Machine-learning estimates, not calculations

formula	functional	remark	work of separation [J/m²]
diamond-type C(111) with a Ti(0001) overlayer	ML-predicted r2SCAN+rVV10	this method failed its lab check	3.52
B27-TiB(101)/fcc Pd(111)	ML-predicted r2SCAN+rVV10	-	5.08
tetragonal Nb4O5(100)/anti-Ruddlesden-Popper Ca4P2O(110)	ML-predicted r2SCAN+rVV10	this method failed a lab check: work of separation	1.46
tetragonal Ta3B2(110)/tetragonal Nb3B2(110)	ML-predicted r2SCAN+rVV10	-	7.72
rhombohedral B6P(10-11)/tetragonal GeO2(100)	ML-predicted r2SCAN+rVV10	-	2.95
Ta3N5(110) with an Ir(001) overlayer	ML-predicted r2SCAN+rVV10	this method failed its lab check	2.49
orthorhombic NiSi(001)/fluorite-type HgF2(111)	ML-predicted r2SCAN+rVV10	this method failed a lab check: work of separation	2.81
cubic YbHg(111)/TiSi2-type RuAl2(111)	ML-predicted r2SCAN+rVV10	this method failed a lab check: work of separation	2.1